These calculated values have been blurred a little, so none is exact.

The highest TS energy among impurity hops for diffusion of Si-site Se via Si vacancies in 3C-carborundum (F-43m, neutral, unpaired electrons: 2) (remark: In r2SCAN the search met a form with two or more host atoms on other elements' sites, 1.6 eV under the path's top), according to approximate DFT (r2SCAN), is 1.1 eV.
[approximate HSE06 + SOC] The band offset CBM(second layer) − CBM(first layer) for the interface of AlAsSb (50% Sb) with InP on a (001) InP substrate is about -0.7 eV.
Within the approximate DFT (r2SCAN) approximation, the upper bound to the energy barrier for migration in three dimensions for Pt diffusing interstitially in α-quartz silicon(IV) oxide (P3₂21, +2 charge state) takes the value about 2.07 eV.
Next is La diffusing interstitially in wurtzite gallium mononitride (P6₃mc, +3 charge state) (remark: In r2SCAN a form with the displaced host atom further from the guest, or the host further rearranged, lies up to 0.8 eV below the lowest compact form), where approximate DFT (r2SCAN) puts the migration energy in the (0 0 1) plane at about 0.77 eV.
Density functional theory with approximate hybrid DFT (HSE06) puts the metastable E_CBM - E(5+/4+) for the V_O–C_O center in β-gallia (remark: the host may rearrange around C_O–v_O(+4)) at about 2.68 eV.
Property: band offset CBM(top layer) − CBM(bottom layer); system: CdI2 on MoS2; approximate r2SCAN+rVV10 with HSE06 band edges value: about 0.76 eV.
As for Fm-3m CoSi2(111) on C2/c Y2SiO5(20-1) (remark: this method failed a lab check: work of separation), the interface separation energy with approximate r2SCAN+rVV10 comes out at about 0.67 J/m².
The approximate HSE06 + SOC functional places the band offset VBM(first layer) − VBM(second layer) for the interface of GaSb with In₀.₇₅Al₀.₁₈₇₅Ga₀.₀₆₂₅As on a (110) GaSb substrate at 0.73 eV.
Within approximate hybrid DFT (HSE06), the complex binding energy (neutral defects, positive = bound) for the F_O–Al_La center in A-type lanthanum(III) oxide (remark: a level of F_O(0) may be missing) comes to about 0.1 eV.
The approximate hybrid DFT (HSE06) value of the metastable E(1-/2-) - E_VBM for F on O's site next to Sr on Hf's site in HfO2 (Pca21) is about 5.9 eV.
Approximate hybrid DFT (HSE06) site energy inside Si₀.₅Ge₀.₅ with respect to that inside Si for Te in place of Ge or Si at the interface of Si0.5Ge0.5 on Si(001) (1.69×10¹⁴ per cm²) (remark: the alloy is an ordered stand-in): 0.17 eV.
Turning to the BaWO₄ (001) (I4₁/a)/Si (100) (Fd-3m) heterojunction, the approximate r2SCAN+rVV10 with HSE06 band edges band offset CBM(film) − CBM(substrate) amounts to about 0.88 eV.
For reference, the approximate DFT (r2SCAN) three-dimensional migration energy for Na migration by the interstitial mechanism in Sc2O3 (Ia-3, bixbyite, charge +1) is about 2.1 eV.
Note on N on O's site next to a vacancy of Ga in InGaZnO4 (P2/m, an ordered alloy) (remark: the host may rearrange around N_O–v_Ga(0)): E_CBM - E(0/3-) with approximate hybrid DFT (HSE06) is 0.18 eV.
